Estimates, from a fitted model

For each compound: ML-estimated volume per atom [Å³]; ML-estimated Debye temperature [K]; ML-estimated thermal conductivity [W/(m K)]; ML-estimated enthalpy of formation from the elements [eV per atom]; ML-estimated bulk modulus [GPa]
CeTbRhSi3 (space group P6_3/mmc) 19.61, 342, 3.2, -0.97, 100
CeFe4Co3O12 10.42, 516, 5.9, -1.87, 190
Ni2MnIn0.94Fe0.06 13.87, 266, 33, -0.23, 120
Mn3H12Se2N4O7 10.27, 326, 1.3, -0.85, 31
C3O5B5F 12.60, 532, 14, -1.72, 43
K4MnO3 20.2, 284, 1.9, -1.57, 38
ZnH6C2Se2S4.8O1.2 17.01, 199, 1.1, -0.33, 11
Zr0.81Cd0.19O2 12.00, 510, 2.6, -3.43, 180
Ag5Tb4Si4O16F 13.02, 355, 1.3, -2.71, 130
BaV2CaO7 14.79, 355, 1.9, -2.92, 54
Rb0.05Cs1.95HgF4 22.1, 152, 0.9, -2.40, 32
NaGaCH2O5 10.15, 438, 1.7, -1.71, 49
AsP2H14Ba5O2F3 14.82, 268, 1.4, -1.33, 27
RuSb4Au (space group P2/c) 23.3, 252, 2.2, -0.15, 90
N4SBr4 23.7, 137, 1.3, 0.31, 10
H3SeCl 17.21, 165, 1.6, -0.30, 8
NaSnS2 22.0, 266, 3.0, -0.88, 41
NaMnIr2F11 13.68, 234, 1.6, -2.10, 30
CuH9O4SI 11.43, 255, 1.1, -0.81, 20
Ce23Nd6C 32.4, 140, 5.7, -0.12, 26
Sr3Cu8Ge4 18.51, 272, 32, -0.29, 66
H8WN2O4 9.22, 297, 1.7, -0.93, 19
VH5C3NF4 10.02, 314, 1.6, -1.08, 18
V2Te2O3 18.14, 228, 5.3, -1.62, 39
Sr2SmBiO6 (space group Fm-3m) 15.24, 377, 1.9, -2.67, 120
TmSbS4 23.3, 236, 1.5, -1.05, 45
RbZrCuF7 (space group Cmcm) 14.77, 291, 1.3, -3.20, 33
Al3Cl12Sb 29.5, 159, 0.74, -1.56, 10
Te4ReH12O 15.69, 165, 1.9, -0.19, 13
TlErRu 20.7, 206, 14, -0.36, 100
Cd3Se2Br2 (space group I2_13) 28.1, 153, 0.71, -0.82, 29
LaMg4Cu3O12 10.21, 586, 4.4, -1.95, 150